Estimated by a model fitted to DFT

A15 W (100) on cubic LaPt<sub>2</sub> (100) / ML-predicted r²SCAN+rVV10 / work per unit area to separate the interface into two free surfaces: 3.85 J/m^2